ML-r²SCAN+rVV10 with HSE06 band edges predicts that C2/c SrAl4O7(110) on F-43m GaAs(110) has a valence offset (film less substrate) of -3.23 eV.
ML-r²SCAN+rVV10 with HSE06 band edges predicts that P63/mmc LiNbO2(0001) on F-43m InP(110) has a valence offset (film less substrate) of 1.38 eV.
ML-r²SCAN+rVV10 with HSE06 band edges predicts that the TaRuSb(110)/cubic HfO₂(110) heterointerface, fit 2 has a valence offset (film less substrate) of 3.46 eV.
ML-r²SCAN+rVV10 with HSE06 band edges gives the PbS(100)/ScNbO₄(110) heterointerface a valence offset (film less substrate) of 3.47 eV.
ML-r²SCAN+rVV10 with HSE06 band edges gives the ScPO₄(110)/BAs(110) heterointerface a valence offset (film less substrate) of -4.53 eV.
ML-r²SCAN+rVV10 with HSE06 band edges gives P-3m1 La2O3(0001) on Pm-3m BaSnO3(100) a valence offset (film less substrate) of 0.59 eV.
ML-r²SCAN+rVV10 with HSE06 band edges gives the SrO(100)/CdO(100) heterointerface a valence offset (film less substrate) of -0.15 eV.
ML-r²SCAN+rVV10 with HSE06 band edges gives the ScNbO₄(110)/InTaO₄(010) heterointerface a valence offset (film less substrate) of 0.07 eV.
ML-r²SCAN+rVV10 with HSE06 band edges predicts that R-3 La4Ti3O12(10-14) on Cmcm Gd3NbO7(010) (remark: 4f levels left out) has a valence offset (film less substrate) of -0.62 eV.
ML-r²SCAN+rVV10 with HSE06 band edges predicts that the MgCl₂(0001)/CaCd₂P₂(0001) heterointerface has a valence offset (film less substrate) of -5.18 eV.
ML-r²SCAN+rVV10 with HSE06 band edges gives the SrS(100)/ZnIn₂Te₄(001) heterointerface, fit 2 a valence offset (film less substrate) of -1.43 eV.
ML-r²SCAN+rVV10 with HSE06 band edges gives the BaTiF₆(011̄2)/NdAlO₃(011̄2) heterointerface (remark: 4f levels left out) a valence offset (film less substrate) of -3.91 eV.
ML-r²SCAN+rVV10 with HSE06 band edges predicts that the BP(110)/SrCN₂(011̄2) heterointerface has a valence offset (film less substrate) of 2.07 eV.
ML-r²SCAN+rVV10 with HSE06 band edges gives the LaCuOS(102)/rhombohedral BaTiO₃(112̄0) heterointerface a valence offset (film less substrate) of 2.65 eV.
ML-r²SCAN+rVV10 with HSE06 band edges predicts that the orthorhombic BaTiO₃(010)/Nd₂O₂S(011̄1) heterointerface (remark: 4f levels left out) has a valence offset (film less substrate) of -1.52 eV.
ML-r²SCAN+rVV10 with HSE06 band edges predicts that Pnma Ca2SiO4(010) on P-3m1 SrMg2N2(0001) has a valence offset (film less substrate) of -3.10 eV.
ML-r²SCAN+rVV10 with HSE06 band edges predicts that the ZnGeN₂(010)/AlAs(110) heterointerface has a valence offset (film less substrate) of -1.26 eV.
ML-r²SCAN+rVV10 with HSE06 band edges gives the MgSb₂O₆(100)/AlP(110) heterointerface a valence offset (film less substrate) of -2.46 eV.
ML-r²SCAN+rVV10 with HSE06 band edges gives Fm-3m SrS(100) on I-42d AgInTe2(001) a valence offset (film less substrate) of -0.72 eV.
ML-r²SCAN+rVV10 with HSE06 band edges gives the ZnGa₂O₄(100)/HfS₂(0001) heterointerface a valence offset (film less substrate) of -2.67 eV.
ML-r²SCAN+rVV10 with HSE06 band edges predicts that F-43m ZnSe(111)A on Fm-3m RbBr(100) has a valence offset (film less substrate) of 2.02 eV.
ML-r²SCAN+rVV10 with HSE06 band edges predicts that the PbF₂(110)/rhombohedral InSe(0001) heterointerface has a valence offset (film less substrate) of -1.42 eV.
ML-r²SCAN+rVV10 with HSE06 band edges predicts that the LiF(100)/Cu₂WS₄(001) heterointerface has a valence offset (film less substrate) of -3.05 eV.
ML-r²SCAN+rVV10 with HSE06 band edges predicts that the Ba₂ZrO₄(001)/CsHgF₃(100) heterointerface has a valence offset (film less substrate) of 0.67 eV.